Surrogate-model predictions:

[ML-r²SCAN] Na₃VO₈C [#8]: Fröhlich polaron coupling constant for holes = 17.4
[ML-r²SCAN] Cs₂Se₂O₇ [#15]: Fröhlich polaron coupling constant for holes = 25.1
[ML-r2SCAN+rVV10 and r2SCAN] ordered CaTe₀.₇₅Se₀.₂₅ [#13]: Fröhlich polaron coupling constant for holes = 1.31
[ML-r²SCAN] InO₂ [#225]: Fröhlich polaron coupling constant for holes = 2.88
[ML-r²SCAN] calcium peroxide (CaO₂) [#139]: Fröhlich polaron coupling constant for holes = 5.6
[ML-r²SCAN] IrBa₉I₃N₆O₃ [#10]: Fröhlich polaron coupling constant for holes = 5.7
[ML-r²SCAN] KH₃PO₃I [#14]: Fröhlich polaron coupling constant for holes = 9.6
[ML-r2SCAN+rVV10 and r2SCAN] InMgBS₄ [#8]: Fröhlich polaron coupling constant for holes = 2.18